Machine-learning estimates for known or invented materials:

Calculations on (In,Ba)Ox-inserted amorphous SiO2/HfO2 (inserted cations: 75% In, 25% Ba) with ML-DFT (r2SCAN) (remark: a learned potential made the glass; this method failed a lab check; the HfO2 is largely crystalline) yield a threshold voltage shift ΔVth of -0.60 V. Calculations on (Pa,Ga)Ox-inserted amorphous SiO2/HfO2 (inserted cations: 75% Pa, 25% Ga) with ML-DFT (r2SCAN) (remark: a learned potential made the glass; this method failed a lab check; the HfO2 is largely crystalline) yield a threshold voltage shift ΔVth of -0.13 V.